Estimated by a model fitted to DFT

{"compound": "Pnnm PtGe2(010) on F-43m InP(100)", "method": "ML-estimated r2SCAN+rVV10", "remark": "this method failed a lab check: work of separation", "work of interfacial separation [J/m^2]": 1.61}
{"compound": "W(100) [Im3̄m]/monoclinic BiSe₂(100)", "method": "ML-estimated r2SCAN+rVV10", "remark": "this method failed a lab check: work of separation", "work of interfacial separation [J/m^2]": 3.39}
{"compound": "ruthenium diboride-type OsB₂(210) covered by Ta(110)", "method": "ML-estimated r2SCAN+rVV10", "remark": "this method has passed no lab check, and failed one on pairs that react", "work of separation (WoS) [J/m^2]": 5.02}
{"compound": "P63/mmc AlTi4N3(0001) on I-4 Ni3P(101)", "method": "ML-estimated r2SCAN+rVV10", "work of interfacial separation [J/m^2]": 5.02}